Tl15Zn4Tc3Au2 [Amm2, No. 38] was studied in ML-DFT-r2SCAN, where its density of states at the Fermi level equals 0.40 per eV per atom.
Within ML-DFT-r2SCAN, MoY2Zn [P4/mmm, No. 123] is found to have a density of states at the Fermi level of 0.8 per eV per atom.
Within ML-DFT-r2SCAN, NbGa3B2 [P2/c, No. 13] is found to have a density of states at the Fermi level of 0.21 per eV per atom.
BaSrMg2Ge2 [P4mm, No. 99] was studied in ML-DFT-r2SCAN, where its density of states at the Fermi level equals 0.037 per eV per atom.
Within ML-DFT-r2SCAN, Ni3BiMo8 [Immm, No. 71] is found to have a density of states at the Fermi level of 0.63 per eV per atom.
ZrRh3Sb2 [Imma] was studied in ML-DFT-r2SCAN, where its density of states at the Fermi level equals 0.43 per eV per atom.
VCrRhAl [F-43m, No. 216] was studied in ML-DFT-r2SCAN, where its density of states at the Fermi level equals 0.53 per eV per atom.
BaLaPt2Ga4 [Amm2, No. 38] was studied in ML-DFT-r2SCAN, where its density of states at the Fermi level equals 0.58 per eV per atom.